Crystal; Symmetry; Case; Theory; Defect formation enthalpy ΔHf [eV]
BiAuBa2; No. 225; neutral Ba-site vacancy, barium-rich environment; ML-r2SCAN+rVV10; 3.25
Rh3Ta; No. 187; neutral Ta-site vacancy, tantalum-rich environment; ML-r²SCAN; 3.58
InHfLi2B2N5; No. 74; neutral N-site vacancy, nitrogen-rich environment; ML-r²SCAN; 3.04
Ta2Si3S3; R-3; neutral Ta vacancy, Ta-rich; ML-r²SCAN; 3.79
CuCrHfS4; P2; neutral Cr vacancy, Cr-rich; ML-r²SCAN; 4.28
Au5Sr; No. 63; neutral Sr-site vacancy, strontium-rich environment; ML-r²SCAN; 3.37
Ca5Ge2S; No. 63; neutral S-site vacancy, sulfur-rich environment; ML-r²SCAN; 5.06
ZnCN2 (zinc carbodiimide); No. 36; neutral N-site vacancy, nitrogen-rich environment; ML-r²SCAN; 2.94
Ni3Al (trinickel aluminide); No. 12; neutral Ni-site vacancy, nickel-rich environment; ML-r²SCAN; 1.54
TaAsP; C2/m; neutral Ta vacancy, Ta-rich; ML-r²SCAN; 4.91
NbFeEuCaO6; No. 216; neutral Fe-site vacancy, iron-rich environment; ML-r2SCAN+U; 1.73
NpCe3Rb3S8; No. 80; neutral S-site vacancy, sulfur-rich environment; ML-r²SCAN; 4.34
CuAg2SeO4; No. 69; neutral Cu-site vacancy, copper-rich environment; ML-r2SCAN+rVV10; 1.65
Sc3NbN4; Cmmm; neutral N vacancy, N-rich; ML-r²SCAN; 3.69
Fe4Nd2Ba2O11; No. 65; neutral Ba-site vacancy, barium-rich environment; ML-r2SCAN+U; 7.73
Ag28H26O; No. 160; neutral Ag-site vacancy, silver-rich environment; ML-r2SCAN+rVV10; 0.11
Ca2Ag2NiO2Se2; Pmc21; neutral O vacancy, O-rich; ML-r²SCAN; 3.66
CdNa2Si2O6; No. 31; neutral O-site vacancy, oxygen-rich environment; ML-r²SCAN; 5.05
Al5Ca6Ge; No. 65; neutral Al-site vacancy, aluminum-rich environment; ML-r²SCAN; 0.68
In2BaO4; No. 182; neutral O-site vacancy, oxygen-rich environment; ML-r²SCAN; 3.45
Pd5MgSb; No. 123; neutral Mg-site vacancy, magnesium-rich environment; ML-r²SCAN; 3.64
Ga2AlBe4Mn2Ce3As6; No. 47; neutral Ga-site vacancy, gallium-rich environment; ML-PBEsol; 0.56
Co2F5; No. 2; neutral Co-site vacancy, cobalt-rich environment; ML-r²SCAN; 5.24
ZrFe5Ge; Cmcm; neutral Ge vacancy, Ge-rich; ML-r²SCAN; 2.52
Ti2BiO5; No. 2; neutral O-site vacancy, oxygen-rich environment; ML-r2SCAN+U; 4.73
NpMgLi2Se4; No. 10; neutral Li-site vacancy, lithium-rich environment; ML-r²SCAN; 2.97
Al3SrB; No. 99; neutral Sr-site vacancy, strontium-rich environment; ML-r²SCAN; 3.01
La3TaN4; Pmn21; neutral N vacancy, N-rich; ML-r²SCAN; 3.66
Ru5Hf2Ca5O21; No. 140; neutral Ca-site vacancy, calcium-rich environment; ML-r²SCAN; 8.19
C8H8N2O4S2; P-1; neutral O vacancy, O-rich; ML-r²SCAN; 2.43
In3Ti4CaNO12; No. 150; neutral O-site vacancy, oxygen-rich environment; ML-r²SCAN; 4.43
NaN3 (sodium azide); No. 12; neutral N-site vacancy, nitrogen-rich environment; ML-r²SCAN; 1.17